Estimates, from a fitted model

Likewise, Mn7BiS12 possesses an ML-estimated dielectric constant ε_∞ of 7.9.